{"formula": "Ti2CrRhAl2", "sg": "#160", "xc": "ML-r²SCAN", "largest sphere-integrated spin magnetisation [Bohr magnetons]": 2.23}
{"formula": "Hf3CrO6", "sg": "#14", "xc": "ML-r²SCAN", "largest sphere-integrated spin magnetisation [Bohr magnetons]": 3.08}
{"formula": "AgMn2WO6", "sg": "P21/c", "xc": "ML-r²SCAN", "largest sphere-integrated spin magnetisation [Bohr magnetons]": 4.02}
{"formula": "Mo2PdPt6", "sg": "#90", "xc": "ML-r²SCAN", "largest sphere-integrated spin magnetisation [Bohr magnetons]": 0.50}
{"formula": "Mg2Al5Ni4Pd6", "sg": "#71", "xc": "ML-r²SCAN", "largest sphere-integrated spin magnetisation [Bohr magnetons]": 0.32}
{"formula": "CaMgIr2Rh2", "sg": "#174", "xc": "ML-r²SCAN", "largest sphere-integrated spin magnetisation [Bohr magnetons]": 0.34}
{"formula": "WCrP2", "sg": "Pmc21", "xc": "ML-r²SCAN", "largest sphere-integrated spin magnetisation [Bohr magnetons]": 1.91}
{"formula": "NiPdP4", "sg": "#10", "xc": "ML-r²SCAN", "largest sphere-integrated spin magnetisation [Bohr magnetons]": 0.35}
{"formula": "LiAc2RuC6", "sg": "#15", "xc": "ML-r²SCAN", "largest sphere-integrated spin magnetisation [Bohr magnetons]": 0.25}
{"formula": "Mn6NiRh", "sg": "#123", "xc": "ML-r²SCAN", "largest sphere-integrated spin magnetisation [Bohr magnetons]": 3.68}
{"formula": "La3RuSi2", "sg": "Pnma", "xc": "ML-r²SCAN", "largest sphere-integrated spin magnetisation [Bohr magnetons]": 0.11}
{"formula": "RbPtUS3", "sg": "#63", "xc": "ML-r²SCAN", "largest sphere-integrated spin magnetisation [Bohr magnetons]": 1.64}
{"formula": "Nb4Ag2Bi2Ir", "sg": "P-62m", "xc": "ML-r²SCAN", "largest sphere-integrated spin magnetisation [Bohr magnetons]": 0.38}
{"formula": "K4Cr3O10", "sg": "#139", "xc": "ML-r2SCAN+U", "largest sphere-integrated spin magnetisation [Bohr magnetons]": 0.81}
{"formula": "CuPb2GeS6", "sg": "#166", "xc": "ML-r2SCAN+U", "largest sphere-integrated spin magnetisation [Bohr magnetons]": 0.36}
{"formula": "Ca3CoVO7", "sg": "#82", "xc": "ML-r2SCAN+U", "largest sphere-integrated spin magnetisation [Bohr magnetons]": 2.94}
{"formula": "Mn2WGe", "sg": "P42/mmc", "xc": "ML-r²SCAN", "largest sphere-integrated spin magnetisation [Bohr magnetons]": 3.11}
{"formula": "Al2FeRhSb2", "sg": "#160", "xc": "ML-r²SCAN", "largest sphere-integrated spin magnetisation [Bohr magnetons]": 2.07}
{"formula": "NiRhAu2", "sg": "#123", "xc": "ML-r²SCAN", "largest sphere-integrated spin magnetisation [Bohr magnetons]": 1.00}
{"formula": "MnFeAuGa", "sg": "#44", "xc": "ML-r²SCAN", "largest sphere-integrated spin magnetisation [Bohr magnetons]": 3.76}
{"formula": "CrP2S8", "sg": "F222", "xc": "ML-r2SCAN+rVV10", "largest sphere-integrated spin magnetisation [Bohr magnetons]": 2.39}
{"formula": "NiTiPO6", "sg": "#163", "xc": "ML-r2SCAN+U", "largest sphere-integrated spin magnetisation [Bohr magnetons]": 1.78}
{"formula": "Na2IrF6", "sg": "#162", "xc": "ML-r²SCAN", "largest sphere-integrated spin magnetisation [Bohr magnetons]": 0.57}
{"formula": "Sc4IrRh3", "sg": "#123", "xc": "ML-r²SCAN", "largest sphere-integrated spin magnetisation [Bohr magnetons]": 0.31}